Q: What does ML-r2SCAN+rVV10 give for Na$_{2}$La$_{5}$Sm$_{5}$Sn in #15?
A: The formation energy from the elements is -0.1 eV/atom.

Task: estimate the ML-r2SCAN+rVV10 result for KSc2AgBi2Te3Se4 in Cmcm.
Answer: hole effective mass 0.4 m_e